formula, symmetry, case, functional, defect formation enthalpy ΔH_f [eV]
tetragonal RaCuSeF, P4/nmm, "neutral selenium-site vacancy, Se-rich limit", ML-DFT (r2SCAN), 3.05
monoclinic Mg₅Te₄O, Pc, "neutral magnesium-site vacancy, Mg-rich limit", ML-r²SCAN+rVV10, 4.03